At the ML-r2SCAN+rVV10 level, SbSe2 in C2/m (at 300 K) shows a κ_lat without phonon-isotope scattering of 1.34 W/m·K.
At the ML-r2SCAN+rVV10 level, monolayer WSSe (S side down) on Fe(110) shows an unrelaxed work of separation W_sep of 1.40 J/m².
According to ML-r2SCAN+rVV10, the neutral V_Te defect in GeTe in Fm-3m, #225 (Te-rich) has a defect formation enthalpy ΔHf of 1.94 eV.
According to ML-DFT-r2SCAN, the HfBi/a-ZrO2 interface, interfacial oxygen 4.5 nm⁻² (remark: a learned potential made the glass; this method failed a lab check) has an eWF of 3.61 eV.
According to ML-DFT-r2SCAN, amorphous C40Si35N17O8 at 2.547 g/cm³ (remark: a learned potential made the glass) has a zero-frequency dielectric constant of 11.0.
At the ML-r2SCAN with HSE06 band edges level, the Ge_Hf defect in Hf3Y4O12 in P-1, #2 (remark: further charges may be stable) shows a transition level ε(1−/0) measured from the VBM of 4.49 eV.
According to ML-DFT-r2SCAN, ScAl3 on diamond(111) has an interface energy per unit area of 2.84 J/m².
At the ML-r2SCAN+rVV10 level, Zn2Be2NO in Cmmm, #65 shows a predicted E_gap of 0.00 eV.
At the ML-DFT-HSE06 level, the H_i defect in IrSbP in P2_1/c, #14 (remark: further charges may be stable) shows a transition level ε(0/1+) measured from the VBM of 1.03 eV.
At the ML-DFT-HSE06 level, MnMgTl2Se4 in P2/m, #10 shows a predicted E_gap of 0.00 eV.
According to ML-r2SCAN+rVV10, Ag (001)/Y-terminated YB2 (11−21) (remark: this method failed a lab check) has a work of separation of 1.94 J/m².
According to ML-r2SCAN with HSE06's shift, amorphous Hf88Al12 oxynitride with 52% N (remark: a learned potential made the glass; this method failed a lab check) has a predicted Tauc optical gap of 3.26 eV.
According to ML-r2SCAN+rVV10, amorphous Ge48Si15Te22Se15 (remark: a learned potential made the glass) has a per-atom formation energy of 0.04 eV per atom.
At the ML-r2SCAN+rVV10 level, the NbN (100)–single-layer PbI2 interface shows an unrelaxed work of separation W_sep of 1.02 J/m².
At the ML-DFT-r2SCAN level, the (-111) surface of Bi8Sb2RhIrNb4O28 in P1 shows a surface formation energy of 0.75 J/m².
At the ML-DD-r2SCANH with spin-orbit coupling level, BeMgF4 in I-4m2, #119 shows a predicted E_gap of 11.26 eV.
According to ML-DFT-r2SCAN, a dilute solid solution of phosphorus in bcc Nb has a dissolution energy from the elemental solute of -1.41 eV.
At the ML-DFT (LDA) level, the (110) surface of CuBe7Al in I41md shows a surface formation energy of 1.88 J/m².
At the ML-DFT-r2SCAN level, a dilute Mn solute in Hf in P6/mmm shows a dissolution energy from the elemental solute of 0.48 eV.
According to ML-HSE06 with spin–orbit coupling, an In0.25Al0.3125Ga0.4375N/Al0.5Ga0.5N heterostructure, (0001) orientation, at the in-plane lattice constant of GaN (remark: this method failed a lab check) has a valence band offset Ev(In0.25Al0.3125Ga0.4375N) − Ev(Al0.5Ga0.5N) of 0.37 eV.
At the ML-r2SCAN+rVV10 level, bilayer PtSeO (remark: this method failed a lab check) shows a work of separation of 0.361 J/m².
According to ML-r2SCAN+rVV10, Zr3Te (110) on triclinic HfZrO4 (001) [baddeleyite (001)] (remark: this method failed a lab check) has a work of separation of 2.74 J/m².
At the ML-r2SCAN+rVV10 with HSE06 band edges level, a Hf2N2S (0001)/YOF (0001) stack shows a valence band offset Ev(Hf2N2S) − Ev(YOF) of 2.45 eV.
According to ML-r2SCAN+rVV10 with HSE06 band edges, a rhombohedral InSe (0001)/ZnO (0001)A stack has a valence band offset Ev(InSe) − Ev(ZnO) of 1.50 eV.
According to ML-r2SCAN+rVV10, the (10-10) surface of Nb3ZrSb5 in P63/mcm has a work function Φ of 4.38 eV.
At the ML-DFT-r2SCAN level, the (110) surface of YZr3N4 in Cmmm shows a surface formation energy of 2.40 J/m².
At the ML-DFT-PBEsol level, Zn7Co2Si2 in P2_1/c, #14 shows a resistivity ρ at 300 K of 33.4 micro-ohm cm.
At the ML-DFT-r2SCAN level, Ba2VS4 in Pnma shows a K0 of 40.5 GPa.
According to ML-DFT-r2SCAN, AlInCaS4 in Cmcm, #63 has an E_form of -1.37 eV per atom.
At the ML-r2SCAN+rVV10 level, Ir(111) on BaF2(111) (fluorite structure) (remark: this method failed a lab check) shows a work of separation of 0.58 J/m².
At the ML-DFT-r2SCAN level, Ti2Ac4Se5O5 in Cc, #9 shows an ε∞ (r2SCAN) of 7.07.
At the ML-r2SCAN+rVV10 with HSE06 band edges level, Pmn21 Cu2MgSiSe4(110) on C2/c Ba2ZnO3(001) shows a valence band offset Ev(Cu2MgSiSe4) − Ev(Ba2ZnO3) of 1.55 eV.